Machine-learning estimates, not calculations

Crystal & Theory & Remark & Work of separation W_sep [J m-2] \\
\hline
CuAu (110)/sodium bromide (110) & estimated r2SCAN+rVV10 & this method failed a lab check: work of separation & 0.63 \\
molybdenum phosphide (10-11)/titanium aluminide (101) & estimated r2SCAN+rVV10 & - & 3.93 \\